Estimated by a model fitted to DFT

Q: What does ML-HSE06 give for Mn on Zr's site next to Ta on Zr's site in monoclinic ZrO2 (space group P21/c)?
A: The E_bind (Mn_Zr¹⁻ + Ta_Zr¹⁺ → (Mn_Zr-Ta_Zr)⁰, > 0 is attractive) is 0.3 eV.

Q: What does estimated HSE06 give for substitutional nickel on the aluminum site complexed with substitutional silicon on the aluminum site in w-aluminum nitride?
A: The E_bind (Ni_Al²⁻ + Si_Al¹⁺ → (Ni_Al-Si_Al)¹⁻, > 0 is attractive) is 1.14 eV.